Surrogate-model predictions

| compound | method | remark | work of separation W_sep [J/m²] |
|---|---|---|---|
| orthorhombic BaAg₂(011) on top of cubic scandium trialuminide (110) | ML-estimated r2SCAN+rVV10 | - | 1.4 |
| hexagonal magnesium(101̄1) on top of tetragonal titanium trialuminide (101) | ML-estimated r2SCAN+rVV10 | - | 2.1 |
| hexagonal niobium nitride (101̄0) on top of AuCu3-type TmIn₃(110) | ML-estimated r2SCAN+rVV10 | - | 1.94 |
| Im-3m Mo(110) on R-3m B6As(01-12) | ML-estimated r2SCAN+rVV10 | this method failed a lab check: work of separation | 3.94 |
| tetragonal Y₂BiO₂(101) on top of B2 YAg(110) | ML-estimated r2SCAN+rVV10 | - | 1.65 |
| orthorhombic ruthenium diarsenide (101) on top of cubic CsHgF₃(100) | ML-estimated r2SCAN+rVV10 | - | 1.53 |
| WC-type molybdenum phosphide (101̄1) on top of half-Heusler ZrCoBi(110) | ML-estimated r2SCAN+rVV10 | this method failed a lab check: work of separation | 2.92 |
| rhombohedral ferric oxide (101̄1) on top of hexagonal zinc oxide (101̄0) | ML-estimated r2SCAN+rVV10 | - | 1.43 |
| antifluorite diiridium phosphide (100) on top of α-Al(100) | ML-estimated r2SCAN+rVV10 | - | 6.47 |
| tetragonal titanium aluminide (101) on top of NaCl-type holmium monosulfide (100) | ML-estimated r2SCAN+rVV10 | - | 1.68 |
| fcc palladium(100) on top of hexagonal niobium gallium carbide (0001) | ML-estimated r2SCAN+rVV10 | - | 5.64 |
| face-centered cubic nickel(100) on top of ZrSi2-type hafnium digermanide (010) | ML-estimated r2SCAN+rVV10 | - | 3.88 |